formula & space group & case & method & remark & result \\
\hline
tetragonal zirconia-type HfO₂(101)/Pd(111) interface & - & - & ML-r²SCAN+rVV10 with HSE06 band edges & - & E_c − E_F at the interface 3.03 eV \\
Fe₂OsAl & P4₂/mmc, no. 131 & - & ML-r²SCAN & - & G-modulus 83 GPa \\
amorphous Sb30Ti13Te57 & - & - & ML-r²SCAN+rVV10 & a learned potential made the glass & energy of formation ΔE_f -0.15 eV atom⁻¹ \\
SiO₂-La₂O₃-Y₂O₃ glass (molar ratio 74.2:18.2:7.5) & - & - & an ML model of a learned potential & - & specific mass 3.93 g/cm^3 \\
Ta₂AuSi₂ & C2/m, no. 12 & - & ML-r²SCAN & - & G-modulus 79 GPa \\
MgGa₂O₄(001)/Pb(001) interface & - & - & ML-r²SCAN+rVV10 & this method failed a lab check & work of separation W_sep 0.42 J/m^2 \\
amorphous Ti49Zr18B25Fe8 & - & - & ML-r²SCAN & a learned potential made the glass & gravimetric density 5.29 g/cm^3 \\
KErO₂ & R-3m, no. 166 & Mg dopant on an Er site & ML-HSE & further charges may be stable; 4f levels left out & (0/1-) level relative to the valence band maximum 0.78 eV \\